Surrogate-model predictions

{"compound": "Si (111)/CeO2 (111) interface", "method": "ML-predicted r2SCAN+rVV10", "work per unit area to separate the interface into two free surfaces [J m-2]": 3.03}
{"compound": "RhF3 (01-12)/rhombohedral LaAlO3 (0001) interface", "method": "ML-predicted r2SCAN+rVV10", "work per unit area to separate the interface into two free surfaces [J m-2]": 2.1}
{"compound": "Ni (111)/AlSb (110) interface", "method": "ML-predicted r2SCAN+rVV10", "remark": "this method failed a lab check: work of separation", "work per unit area to separate the interface into two free surfaces [J m-2]": 2.26}
{"compound": "LiNbO2 (0001)/Cr2O3 (0001) interface", "method": "ML-predicted r2SCAN+rVV10", "work per unit area to separate the interface into two free surfaces [J m-2]": 2.31}
{"compound": "VIr3 (110)/PtSe2 (0001) interface", "method": "ML-predicted r2SCAN+rVV10", "work per unit area to separate the interface into two free surfaces [J m-2]": 1.98}
{"compound": "MgB4 (101)/Na3OCl (100) interface", "method": "ML-predicted r2SCAN+rVV10", "work per unit area to separate the interface into two free surfaces [J m-2]": 2.04}
{"compound": "R-3 MgPdF6(01-12) on I4/mmm Li2CN2(101)", "method": "ML-predicted r2SCAN+rVV10", "work per unit area to separate the interface into two free surfaces [J m-2]": 0.75}
{"compound": "Ni3Sn4 (100)/Bi (01-12) interface", "method": "ML-predicted r2SCAN+rVV10", "work per unit area to separate the interface into two free surfaces [J m-2]": 1.64}